Throughout this document, values are a machine-learned model's estimates of what the named functional would produce, not calculations or measurements. Some random noise has been added.

The surrogate HSE06 value of the neutral-state binding energy for a pair of adjacent defects in SiGe, ordered as zinc blende (the real alloy is random) comprising substitutional Ni on the Ge site and interstitial Ag is 1.5 eV.
When the nearest-neighbour pair of Ta substituting for Si and an extra vanadium atom between lattice sites in SiGe, ordered as zinc blende (the real alloy is random) is treated with surrogate HSE06, the pair stabilization energy (energy saved by combining two neutral defects into a neutral complex) is 2.2 eV.
The surrogate HSE06 value of the complex binding energy (sum of the two neutral formation energies minus that of the neutral pair) for SiGe, ordered as zinc blende (the real alloy is random) with Br at a site normally held by Ge sitting right next to the Mg_Si substitutional defect is 2.63 eV.
Estimated defect binding energy (pair and separate parts all uncharged, positive means bound) for the 1NN complex of the S_i defect with the Cr_i defect in germanium (surrogate HSE06): 1.22 eV.
The surrogate HSE06 prediction for the trap binding energy (last interstitial only, all species neutral, positive if trapped) of the Ru_i defect attached to a vacancy decorated with two Zn on adjacent substitutional sites in Si (Fd-3m) is 2.4 eV.
We report the surrogate HSE06 neutral-state binding energy for Ge with Ag at a site normally held by Ge sitting right next to Cu at a site normally held by Ge as 0.9 eV.
According to surrogate HSE06, the pair binding energy for one Au atom in an interstitial position next to Ru on the Ge sublattice in SiGe, ordered as zinc blende (the real alloy is random) (remark: all defects neutral) equals 1.6 eV.
According to surrogate HSE06, the binding energy (energy released when two neutral defects form a neutral pair) for Ta occupying one Si site directly beside Zn at a site normally held by Si in silicon equals about 1.2 eV.
Surrogate HSE06 predicts the pair binding energy (neutral charge states, negative if unbound) for In on the Si sublattice and Li on the Si sublattice in adjacent positions in the silicon lattice to be 1.2 eV.
What does surrogate HSE06 give for the binding energy (drop in energy from two distant neutral defects to one neutral pair) of Y substituting for Si adjacent to the Si vacancy in SiGe (F-43m)? 3.02 eV.
The surrogate HSE06 functional places the defect-pair binding energy for the nearest-neighbour configuration of F at an interstitial site and Zr on a host lattice site in silicon (remark: all defects neutral) at 1.2 eV.
Surrogate HSE06 puts the total binding energy (neutral cluster relative to all its separate neutral parts, positive if bound) for a complex of one vacancy and three Al and one Bi on adjoining lattice sites in Si (Fd-3m) at 5.05 eV.
